Estimates for ideal, clean interfaces

When cubic BAs(100) grown on cubic KBr(100) is calculated with ML-predicted r2SCAN+rVV10, the ideal work of separation (W_sep) is 0.35 J/m2.